Machine-learning estimates, not calculations

monoclinic HfO2, one Fe atom in place of a host Hf atom adjacent to F substituting for O / ML-predicted HSE06 / binding energy (positive if they attract) (between neutral defects) 4.89 eV
3C-SiC, Ag_Si-Al_Si complex / ML-HSE06 / binding energy of the pair in charge state 0 0.47 eV
wurtzite GaN, W substituting for Ga and one Y atom in place of a host Ga atom on neighbouring sites / ML-HSE06 / binding energy for all-neutral constituents 0.22 eV
α-Al2O3, Se on the O sublattice with Zr at a site normally held by Al as its nearest neighbour / ML-predicted HSE06 / binding energy of the neutral pair 0.37 eV
diamond cubic Si in Fd-3m, Fe_i defect and substitutional Se on the Si site side by side / estimated HSE06 / neutral complex dissociation energy 0.57 eV